These calculated values have been blurred a little, so none is exact

formula	symmetry	case	functional	remark	result
monoclinic HfO2	-	N on O's site next to interstitial H	approximate HSE06	the host may rearrange around N_O–H_i(+5); N_O–H_i(+5) may not be converged	binding energy (positive if they attract) (N_O(+4) + H_i(+1) → N_O–H_i(+5)) -0.57 eV
InGaZnO4	P2/m	V_In-H_i pair, an ordered alloy	approximate HSE06	-	binding energy (positive if they attract) (v_In(-2) + H_i(+1) → v_In–H_i(-1)) 2.31 eV